Compound  Theory  Remark  ΔE$_{f}$ [eV atom⁻¹]
amorphous Fe66Ga21Zr13  ML-r2SCAN  a learned potential made the glass  -0.03
amorphous Ge6Te88Sn6  ML-r²SCAN+rVV10  a learned potential made the glass  0.08
melt-quenched amorphous Ta$_{0.53}$Al$_{0.27}$Zr$_{0.2}$O$_{x}$  ML-r²SCAN+rVV10  a learned potential made the glass  -3.19
melt-quenched amorphous Ge$_{0.43}$Si$_{0.42}$B$_{0.15}$O$_{x}$  ML-r²SCAN+rVV10  a learned potential made the glass  -2.35
melt-quenched amorphous Zr–Pd–N (75 at.% Zr, 18 at.% Pd and 7 at.% N)  ML-r2SCAN  a learned potential made the glass  -0.42
melt-quenched amorphous CH (atomic ratio C:H = 59:41, 2.521 g/cc)  ML-r²SCAN+rVV10  a learned potential made the glass  0.28
melt-quenched amorphous PBO$_{x}$ (P:B = 92:8)  ML-r²SCAN+rVV10  a learned potential made the glass  -2.22
amorphous Si51B22Al18Zn9 oxide  ML-r²SCAN+rVV10  a learned potential made the glass  -2.81
amorphous Zn77Ge15W8 oxide  ML-r²SCAN+rVV10  a learned potential made the glass  -1.70
melt-quenched amorphous W–Co–B (30 at.% W, 12 at.% Co and 58 at.% B)  ML-r2SCAN  a learned potential made the glass  -0.01
melt-quenched amorphous zirconium silicon phosphorus oxynitride (Zr$_{0.41}$Si$_{0.31}$P$_{0.28}$O$_{0.775}$N$_{0.91}$)  ML-r²SCAN+rVV10  a learned potential made the glass  -2.07
melt-quenched amorphous Co–Sb–Te–Se (7 at.% Co, 15 at.% Sb, 26 at.% Te and 52 at.% Se)  ML-r²SCAN+rVV10  a learned potential made the glass  -0.06
melt-quenched amorphous gallium zinc indium oxide (Zn/(Ga+Zn+In) = 0.4, In/(Ga+Zn+In) = 0.06)  ML-r²SCAN+rVV10  a learned potential made the glass  -1.83
amorphous Ca80Ta17P3 oxide  ML-r²SCAN+rVV10  a learned potential made the glass  -3.16
melt-quenched amorphous In$_{0.4}$Sn$_{0.24}$Ga$_{0.2}$Al$_{0.16}$O$_{x}$  ML-r²SCAN+rVV10  a learned potential made the glass  -2.03
melt-quenched amorphous HfGeAlO$_{x}$ (Hf:Ge:Al = 81:14:5)  ML-r²SCAN+rVV10  a learned potential made the glass  -3.42
melt-quenched amorphous As–Sb–Te–Se (3 at.% As, 23 at.% Sb, 64 at.% Te and 10 at.% Se)  ML-r²SCAN+rVV10  a learned potential made the glass  0.03
melt-quenched amorphous C–N–Te–H (19 at.% C, 10 at.% N, 48 at.% Te and 23 at.% H, 2.388 g/cc)  ML-r²SCAN+rVV10  a learned potential made the glass  0.11
melt-quenched amorphous Ag–As–Se (2 at.% Ag, 48 at.% As and 50 at.% Se)  ML-r²SCAN+rVV10  a learned potential made the glass  0.00
amorphous B81Sc19 at 2.494 g/cm³  ML-r²SCAN+rVV10  a learned potential made the glass  -0.22
a-W–Ni–Mo (58 at.% W, 28 at.% Ni and 14 at.% Mo)  ML-r2SCAN  a learned potential made the glass  0.29
melt-quenched amorphous Ta$_{0.69}$Te$_{0.31}$O$_{x}$  ML-r²SCAN+rVV10  a learned potential made the glass  -2.48
amorphous Sn50In32Mg18 oxide  ML-r²SCAN+rVV10  a learned potential made the glass  -1.93
melt-quenched amorphous Ge–Sb–Te–Se (17 at.% Ge, 22 at.% Sb, 22 at.% Te and 39 at.% Se)  ML-r²SCAN+rVV10  a learned potential made the glass  -0.10
amorphous molybdenum-iridium (60 at.% Mo and 40 at.% Ir)  ML-r2SCAN  a learned potential made the glass  0.06
a-Hf–Sn–As (65 at.% Hf, 4 at.% Sn and 31 at.% As)  ML-r²SCAN+rVV10  a learned potential made the glass  -0.67
melt-quenched amorphous In–Si–Se (24 at.% In, 58 at.% Si and 18 at.% Se)  ML-r²SCAN+rVV10  a learned potential made the glass  -0.06
amorphous Ga61Ti30Hf9 oxide  ML-r²SCAN+rVV10  a learned potential made the glass  -2.62
amorphous W74Si26  ML-r2SCAN  a learned potential made the glass  0.20
melt-quenched amorphous Zn–Ga–Se (58 at.% Zn, 25 at.% Ga and 17 at.% Se)  ML-r²SCAN+rVV10  a learned potential made the glass  -0.09
melt-quenched amorphous magnesium lutetium barium oxynitride (Mg$_{0.68}$Lu$_{0.25}$Ba$_{0.07}$O$_{0.635}$N$_{0.327}$)  ML-r²SCAN+rVV10  a learned potential made the glass  -2.31
amorphous Si70Al17B13 oxynitride with 10% N  ML-r²SCAN+rVV10  a learned potential made the glass  -2.71